ML-r²SCAN+rVV10 with HSE06 band edges gives the Zn(0001)/In2O3(110) (bixbyite structure) interface an electron barrier height of -0.18 eV. ML-G0W0 with spin-orbit coupling predicts that YBa2SbO6 in P2_1/c, monoclinic has an estimated electronic band gap of 6.51 eV. ML-r²SCAN+rVV10 with HSE06 band edges gives monolayer HfS2 on AuIn2(111) (remark: this method failed a lab check) an electron barrier height of 0.28 eV. ML-HSE06 + SOC gives the GaSb0.1875As0.8125/Sn0.0625Ge0.9375 heterojunction grown on Ge(110) (remark: this method failed a lab check) a VBM of GaAs0.8125Sb0.1875 relative to Ge0.9375Sn0.0625 of -0.42 eV. ML-r²SCAN with HSE06 band edges gives a Co-for-Cu substitution in GaBeCuSe3 in Cm, monoclinic (remark: further charges may be stable) a charge-state transition level (+/0) referenced to the VBM of 0.85 eV. ML-r²SCAN+rVV10 with HSE06 band edges gives Pnma CsPbBr3(010) on P63/mmc MoSe2(0001) a VBM of CsPbBr3 relative to MoSe2 of -0.18 eV. ML-r2SCAN meta-GGA predicts that Li20AlB3S16 in R3m has a ΔH_f of -1.33 eV atom⁻¹. ML-r²SCAN+rVV10 with HSE06 band edges gives the orthorhombic Ge2ON2(110)/monoclinic BiScO3(010) heterojunction a VBM of Ge2ON2 relative to BiScO3 of -0.45 eV.